Output of a DFT surrogate for known or invented materials (not first-principles results).

Zr-Rh compound Zr5Rh (space group C2/m), (31-2)-oriented surface by ML-r²SCAN → workfunction 3.95 eV
amorphous strontium yttrium oxynitride (Sr0.78Y0.22O0.567N0.362) by ML-r2SCAN+rVV10 (remark: a learned potential made the glass) → Young's modulus 51.7 GPa
lanthanum lead telluride La5PbTe5 (space group C2/m) by ML-r2SCAN+rVV10 → compression modulus 47.8 GPa
Tb10S19 (space group P42/n) by ML-r2SCAN+rVV10 → modulus of rigidity (G) 53 GPa